glassy Si$_{0.45}$Al$_{0.39}$Ta$_{0.16}$O$_{1.442}$N$_{0.295}$; ML-r2SCAN+rVV10 (remark: a learned potential made the glass); mass density: 3.84 g/cc
glassy (Al$_2$O$_3$)$_{0.437}$(SiO$_2$)$_{0.43}$(GeO$_2$)$_{0.089}$(Y$_2$O$_3$)$_{0.044}$; ML-r2SCAN+rVV10 (remark: a learned potential made the glass); mass density: 3.12 g/cc
melt-quenched amorphous Co$_{58}$Ta$_{26}$Cu$_{16}$; ML-DFT-r2SCAN (remark: a learned potential made the glass); mass density: 11.99 g/cc
glassy (SrO)$_{0.974}$(Al$_2$O$_3$)$_{0.026}$; ML-r2SCAN+rVV10 (remark: a learned potential made the glass); mass density: 4.35 g/cc
glassy (ZrO$_2$)$_{0.456}$(TiO$_2$)$_{0.433}$(Al$_2$O$_3$)$_{0.111}$; ML-r2SCAN+rVV10 (remark: a learned potential made the glass); mass density: 4.50 g/cc
glassy Bi$_{48}$N$_{52}$; ML-r2SCAN+rVV10 (remark: a learned potential made the glass); mass density: 7.90 g/cc
glassy (Al$_2$O$_3$)$_{0.721}$(Lu$_2$O$_3$)$_{0.163}$(P$_2$O$_5$)$_{0.038}$(SiO$_2$)$_{0.077}$; ML-r2SCAN+rVV10 (remark: a learned potential made the glass); mass density: 4.30 g/cc
glassy Ge$_{29}$Te$_{54}$S$_{17}$; ML-r2SCAN+rVV10 (remark: a learned potential made the glass); mass density: 4.86 g/cc